Machine-learning estimates, not calculations

compound	functional	remark	interfacial work of separation [J/m2]
Ru7B3(10-10) grown on Mo3Si(100)	surrogate r²SCAN+rVV10	-	5.5
Im-3m Na(111) on Pbcn Mo2C(101)	surrogate r²SCAN+rVV10	-	1.5
ScGe2(021) grown on RbHoSe2(10-14)	surrogate r²SCAN+rVV10	this method failed a lab check: work of separation	0.6
CoGa(111) grown on LaSeF(0001)	surrogate r²SCAN+rVV10	this method failed a lab check: work of separation	1.2
Pm-3m TmAu(110) on Pnna GeAsSe(001)	surrogate r²SCAN+rVV10	this method failed a lab check: work of separation	1.5
Im-3m Nb(100) on R32 Ni3Se2(01-12)	surrogate r²SCAN+rVV10	-	3.7